Estimates only: a machine-learned model predicted what each named method would give, and no value below is a calculation or measurement. Some random noise has been added.

Property: total cluster binding energy; system: a single P3BiV defect in silicon (remark: all defects neutral); surrogate HSE06 value: about 7.3 eV.
The surrogate HSE06 functional places the neutral-pair binding energy (positive when the pair is more stable than its separate neutral parts) for Hf substituting for Si as a nearest neighbour of interstitial Hf in silicon at 1.3 eV.
Density functional theory with surrogate HSE06 puts the pair binding energy (neutral charge states, negative if unbound) for the nearest-neighbour pair of Zr occupying one Si site and Zr on the Si sublattice in SiGe, ordered as zinc blende (the real alloy is random) at about 0.24 eV.
Within the surrogate HSE06 approximation, the neutral complex binding energy for a pair of adjacent defects in Si comprising the Hf interstitial and H on the Si sublattice takes the value 3.27 eV.
With the surrogate HSE06 functional, the trapping energy (energy released when the neutral cluster binds one more neutral interstitial) for Zn at an interstitial site trapped by the vacancy-centred In2V cluster in Si works out to 3.2 eV.
For the Cr_i defect held at the vacancy-centred As2V cluster in germanium (remark: all defects neutral), the surrogate HSE06 incremental interstitial binding energy is 3.11 eV.
Going by surrogate HSE06, the binding energy (energy released when two neutral defects form a neutral pair) for the first-neighbour pair formed by one Hf atom in place of a host Ge atom and substitutional Zn on the Si site in SiGe, ordered as zinc blende (the real alloy is random) should be 0.5 eV.
This section concerns one C atom in an interstitial position immediately neighbouring vanadium at an interstitial site in germanium (remark: all defects neutral), whose defect-pair binding energy in surrogate HSE06 is 2.35 eV.
Note on Cu at a site normally held by Si and an extra Cr atom between lattice sites side by side in SiGe (F-43m): neutral binding energy (referenced to the two isolated neutral defects, positive if pairing is favoured) with surrogate HSE06 is about 2.21 eV.
Question: For interstitial Nb added to a vacancy with two B on neighbouring lattice sites in Ge, what is the incremental binding energy (separate cluster and interstitial minus the combined complex, all neutral) in surrogate HSE06? Answer: about 4.8 eV.
This section concerns Se on the Ge sublattice as a nearest neighbour of a vacancy left by a missing Ge atom in Ge, whose defect-pair binding energy (all species neutral, positive for attraction) in surrogate HSE06 is about 2.4 eV.
The surrogate HSE06 value of the total vacancy-dopant binding energy for a vacancy whose nearest neighbours include one Ga and one Al in Si (Fd-3m) (remark: all defects neutral) is 2.9 eV.
Q: What is the surrogate HSE06 neutral binding energy (referenced to the two isolated neutral defects, positive if pairing is favoured) for the nearest-neighbour pair of a single C atom replacing Ge and Nb occupying one Si site in SiGe, ordered as zinc blende (the real alloy is random)? A: 1.6 eV.
Applied to the La-on-Ge substitution as a nearest neighbour of the Fe_i defect in germanium, surrogate HSE06 gives the pair binding energy (neutral charge states, negative if unbound) as 2.4 eV.
When a dopant-vacancy complex of composition InV in silicon with interstitial Cu attached (remark: all defects neutral) is treated with surrogate HSE06, the interstitial-to-cluster binding energy is 2.34 eV.
Based on surrogate HSE06, the defect binding energy (pair and separate parts all uncharged, positive means bound) for the 1NN complex of one N atom in place of a host Si atom with Mn occupying one Ge site in SiGe is estimated at 2.3 eV.
In the case of one Br atom in place of a host Ge atom and Mg on the Si sublattice side by side in SiGe, ordered as zinc blende (the real alloy is random), the pair binding energy (energy of the isolated neutral defects minus that of the neutral pair) from surrogate HSE06 is about 2.9 eV.
The neutral-interstitial binding energy for a single Cr interstitial trapped by the vacancy-centred Ga4V cluster in Ge (Fd-3m), according to surrogate HSE06, is 2.1 eV.
